Machine-learning estimates, not calculations

Crystal & Theory & Remark & W$_{sep}$ [J/m²] \\
\hline
P6/mmm ZrB2(10-11) on Fd-3m LuIr2(111) & estimated r2SCAN+rVV10 & - & 4.37 \\
film of cubic Ir (111) on tetragonal Mn$_{3}$Ga (001) & estimated r2SCAN+rVV10 & - & 5.23 \\
film of orthorhombic Co$_{2}$Si (101) on hexagonal WS$_{2}$ (0001) & estimated r2SCAN+rVV10 & this method failed a lab check: work of separation & 1.42 \\
film of tetragonal CaO$_{2}$ (001) on orthorhombic Gd$_{3}$NbO$_{7}$ (010) & estimated r2SCAN+rVV10 & - & 1.04 \\
film of tetragonal WSi$_{2}$ (001) on C15 YPt$_{2}$ (111) & estimated r2SCAN+rVV10 & - & 3.88 \\
film of cubic HfC (100) on C15 YNi$_{2}$ (111) & estimated r2SCAN+rVV10 & - & 2.54 \\
film of 4H-CdBr$_{2}$ (0001) [4H polytype] on cubic BAs (111)A & estimated r2SCAN+rVV10 & - & 0.27 \\
film of monoclinic Ni$_{3}$Sn$_{4}$ (001) on trigonal SrMg$_{2}$Bi$_{2}$ (0001) & estimated r2SCAN+rVV10 & this method failed a lab check: work of separation & 1.01 \\
film of orthorhombic VB (111) on β-W (100) & estimated r2SCAN+rVV10 & - & 5.73 \\
film of rhombohedral Y$_{2}$C (0001) on tetragonal Sn (110) & estimated r2SCAN+rVV10 & - & 2.38 \\
film of hexagonal Hf (0001) on fcc Cu (110) & estimated r2SCAN+rVV10 & - & 3.76 \\
film of trirutile ZnSb$_{2}$O$_{6}$ (100) on trirutile MgTa$_{2}$O$_{6}$ (100) & estimated r2SCAN+rVV10 & - & 3.11 \\
film of hexagonal YGa$_{2}$ (10$\bar{1}$1) on L10 MnPt (110) & estimated r2SCAN+rVV10 & - & 3.18 \\
film of chalcopyrite CuAlTe$_{2}$ (001) on tetragonal CdZnTe$_{2}$ (001) [zincblende (100)] & estimated r2SCAN+rVV10 & - & 0.44 \\
P-3m1 Sb2Te(0001) on I41/amd WB(001) & estimated r2SCAN+rVV10 & - & 1.2 \\
film of rutile IrO$_{2}$ (110) on cubic LaSe (100) & estimated r2SCAN+rVV10 & - & 3.7 \\
Fm-3m Cu(111) on P-31m CaSb2O6(11-20) & estimated r2SCAN+rVV10 & this method failed a lab check: work of separation & 1.85 \\
film of hexagonal WC (10$\bar{1}$1) on tetragonal YSi$_{2}$ (101) & estimated r2SCAN+rVV10 & - & 3.1 \\
film of rhombohedral B (10$\bar{1}$1) on tetragonal TeO$_{2}$ (101) & estimated r2SCAN+rVV10 & - & 3.06 \\
film of monoclinic Ni$_{3}$Sn$_{4}$ (100) on γ′-Cu$_{3}$Al (001) & estimated r2SCAN+rVV10 & - & 2.81 \\
film of fcc Pt (110) on L10 NbIr (101) & estimated r2SCAN+rVV10 & - & 4.83 \\
film of hexagonal Li$_{3}$As (10$\bar{1}$0) on rhombohedral Fe$_{2}$O$_{3}$ (0001) & estimated r2SCAN+rVV10 & - & 2.17 \\
I41md NbAs(001) on Pnma ZrPtGe(100) & estimated r2SCAN+rVV10 & - & 4.2 \\
Fm-3m Al (111)/Fm-3m Cs2PtCl6 (100) junction & estimated r2SCAN+rVV10 & this method failed a lab check: work of separation & 0.21 \\